Estimated by a model fitted to DFT

ML-estimated HSE06 run on β-Si3N4, 1NN complex of the Al_Si substitutional defect with Cd on the Si sublattice finished: binding energy (positive if they attract) (Al_Si(-1) + Cd_Si(0) → Al_Si–Cd_Si(-1)) = 0.3 eV
surrogate HSE06 run on 4H-SiC in P63mc, Pt on C's site next to interstitial Cu finished: charge-neutral pair binding energy = 1.79 eV
ML-HSE06 run on zinc-blende CdTe in F-43m, first-neighbour pair formed by substitutional C on the Cd site and a single Li interstitial (remark: shallow levels aren't counted) finished: +3/+1 charge-state transition energy above the VBM = 0.51 eV
surrogate HSE06 run on zincblende AlAs, vanadium hopping between interstitial positions, neutral finished: migration barrier = 1.42 eV
ML-HSE06 run on rock-salt MgO, empty O lattice site next to one Ni atom in place of a host Mg atom finished: pair binding energy at total charge +2 = 0.42 eV
estimated HSE06 run on LaAlO3 in R-3c, N on interstitial sites, q = +5, rhombohedral finished: energy barrier for diffusion (excluding formation) = 2.37 eV
estimated r2SCAN run on TiSi2, vacancy-assisted C on Si sites (with V_Si), C54 finished: hopping barrier for long-range diffusion = 0.95 eV
surrogate HSE06 run on alpha-quartz SiO2 in P3221, F at an interstitial site paired with the S-on-O substitution at nearest-neighbour distance finished: complex binding energy for total charge -1 = 0.57 eV